# Surrogate-model predictions for materials that may not exist (not calculations)

At the ML-r2SCAN+rVV10 level, (La₂O₃)₀.₂₉₉(SiO₂)₀.₃₇₇(HfO₂)₀.₂₀₈(ZrO₂)₀.₁₁₇ glass (remark: a learned potential made the glass) shows a Young's modulus (Y) of 89 GPa.
According to ML-r2SCAN+rVV10, (SiO₂)₀.₄₂₅(PbO)₀.₄₂₅(Lu₂O₃)₀.₁₄₉ glass (remark: a learned potential made the glass) has a Young's modulus (Y) of 55 GPa.